Machine-learning estimates, not calculations

{"compound": "beta-Si3N4", "space_group": "P63/m", "system": "Cd on Si's site next to In on Si's site", "method": "ML-HSE06", "remark": "shallow levels aren't counted", "transition level above valence band (-2/-3) [eV]": 2.48}
{"compound": "monoclinic zirconium oxide", "system": "interstitial vanadium atom neighboring calcium replacing zirconium", "method": "estimated HSE06", "remark": "shallow levels aren't counted", "transition level above valence band (0/-1) [eV]": 3.69}
{"compound": "quartz (silicon dioxide)", "space_group": "P3221", "system": "Sc_Si–Ge_Si pair", "method": "ML-estimated HSE06", "remark": "shallow levels aren't counted", "transition level above valence band (0/-1) [eV]": 1.52}
{"compound": "bixbyite In2O3", "space_group": "Ia-3", "system": "Ca on In's site next to Ti on In's site", "method": "surrogate HSE06", "remark": "shallow levels aren't counted", "transition level above valence band (+2/+1) [eV]": 0.1}
{"compound": "diamond cubic Si", "space_group": "Fd-3m", "system": "Au on Si's site next to interstitial K", "method": "estimated HSE06", "remark": "shallow levels aren't counted", "transition level above valence band (0/-1) [eV]": 0.84}
{"compound": "ZnO (zinc(II) oxide)", "system": "S_O–Be_Zn pair", "method": "surrogate HSE06", "remark": "shallow levels aren't counted", "transition level above valence band (+2/+1) [eV]": 0.21}
{"compound": "3C-silicon carbide", "system": "Pt_C–Cl_C pair", "method": "surrogate HSE06", "remark": "shallow levels aren't counted", "transition level above valence band (+4/+3) [eV]": 0.05}
{"compound": "HfZrO4", "space_group": "Pc", "system": "In on Zr's site next to a vacancy of Zr, an ordered alloy", "method": "ML-estimated HSE06", "remark": "shallow levels aren't counted", "transition level above valence band (-2/-3) [eV]": 1.91}
{"compound": "alpha-calcium fluoride", "system": "Cl_i–Ge_Ca pair", "method": "ML-estimated HSE06", "remark": "shallow levels aren't counted", "transition level above valence band (-1/-3) [eV]": 8.24}
{"compound": "wurtzite GaN", "space_group": "P63mc", "system": "interstitial Cl next to interstitial Cl", "method": "ML-estimated HSE06", "remark": "shallow levels aren't counted", "transition level above valence band (+1/0) [eV]": 1.93}
{"compound": "zinc-blende SiGe", "system": "S_Si–Bi_Ge pair, ordered alloy", "method": "estimated HSE06", "remark": "shallow levels aren't counted", "transition level above valence band (+1/0) [eV]": 0.91}
{"compound": "theta-aluminium oxide", "system": "Hf_Al–B_Al pair", "method": "estimated HSE06", "remark": "shallow levels aren't counted", "transition level above valence band (0/-1) [eV]": 5.53}
{"compound": "2H-molybdenum(IV) sulfide", "space_group": "P63/mmc", "system": "Re_Mo–Nb_Mo pair", "method": "ML-HSE06", "remark": "shallow levels aren't counted", "transition level above valence band (0/-1) [eV]": 1.42}
{"compound": "AlN (aluminum nitride)", "system": "Sn_Al–Hf_Al pair", "method": "ML-HSE06", "remark": "shallow levels aren't counted", "transition level above valence band (0/-1) [eV]": 4.88}
{"compound": "rutile GeO2", "space_group": "P42/mnm", "system": "Si on O's site next to Sn on Ge's site", "method": "ML-HSE06", "remark": "shallow levels aren't counted", "transition level above valence band (0/-1) [eV]": 2.69}
{"compound": "AlAs (aluminum arsenide)", "system": "V_As–Cl_As pair", "method": "ML-estimated HSE06", "remark": "shallow levels aren't counted", "transition level above valence band (+1/0) [eV]": 1.61}
{"compound": "β-Ga2O3", "space_group": "C2/m", "system": "K on Ga's site next to interstitial F", "method": "ML-predicted HSE06", "remark": "shallow levels aren't counted", "transition level above valence band (+1/0) [eV]": 0.78}
{"compound": "CuAu-type InGaAs2", "system": "Fe_i–Nb_Ga pair, ordered alloy", "method": "ML-estimated HSE06", "remark": "shallow levels aren't counted", "transition level above valence band (+1/0) [eV]": 0.6}
{"compound": "HfO2", "space_group": "Pca21", "system": "Lu on Hf's site next to interstitial Na", "method": "estimated HSE06", "remark": "shallow levels aren't counted", "transition level above valence band (+1/0) [eV]": 0.42}
{"compound": "GaP (gallium(III) phosphide)", "system": "K_i–F_P pair", "method": "ML-HSE06", "remark": "shallow levels aren't counted", "transition level above valence band (+1/-1) [eV]": 1.5}
{"compound": "zinc-blende ZnSe", "space_group": "F-43m", "system": "Li on Zn's site next to interstitial Ni", "method": "ML-estimated HSE06", "remark": "shallow levels aren't counted", "transition level above valence band (+1/0) [eV]": 0.89}
{"compound": "zircon-type hafnium orthosilicate", "system": "Ta_Hf–Ta_Hf pair", "method": "estimated HSE06", "remark": "shallow levels aren't counted", "transition level above valence band (0/-1) [eV]": 5.65}
{"compound": "InP (indium(III) phosphide)", "system": "H_i–Ba_In pair", "method": "surrogate HSE06", "remark": "shallow levels aren't counted", "transition level above valence band (+1/0) [eV]": 0.03}
{"compound": "rutile stannic oxide", "space_group": "P42/mnm", "system": "Be_i–C_O pair", "method": "ML-predicted HSE06", "remark": "shallow levels aren't counted", "transition level above valence band (+8/+6) [eV]": 0.75}
{"compound": "cubic Y2O3", "space_group": "Ia-3", "system": "As on O's site next to B on Y's site", "method": "ML-predicted HSE06", "remark": "shallow levels aren't counted", "transition level above valence band (-1/-3) [eV]": 5.47}
{"compound": "cubic scandium(III) oxide", "space_group": "Ia-3", "system": "Li_i–C_O pair", "method": "ML-estimated HSE06", "remark": "shallow levels aren't counted", "transition level above valence band (+7/+5) [eV]": 1.97}
{"compound": "hexagonal lanthanum(III) oxide", "space_group": "P-3m1", "system": "V_La–As_La pair", "method": "surrogate HSE06", "remark": "shallow levels aren't counted", "transition level above valence band (-3/-5) [eV]": 4.16}
{"compound": "MgO", "space_group": "Fm-3m", "system": "interstitial H next to interstitial H", "method": "ML-predicted HSE06", "remark": "shallow levels aren't counted", "transition level above valence band (+2/0) [eV]": 3.77}
{"compound": "cuprite (dicopper oxide)", "system": "La_Cu–Hf_Cu pair", "method": "ML-HSE06", "remark": "shallow levels aren't counted", "transition level above valence band (+3/+2) [eV]": 0.64}
{"compound": "monoclinic InGaZnO4 (IGZO)", "space_group": "P2/m, No. 10", "system": "substitutional boron on the zinc site complexed with substitutional tungsten on the indium site, an ordered alloy", "method": "ML-predicted HSE06", "remark": "shallow levels aren't counted", "transition level above valence band (+3/+2) [eV]": 2.45}
{"compound": "rutile TiO2", "space_group": "P42/mnm", "system": "Si on Ti's site next to Y on Ti's site", "method": "ML-estimated HSE06", "remark": "shallow levels aren't counted", "transition level above valence band (+1/0) [eV]": 0.47}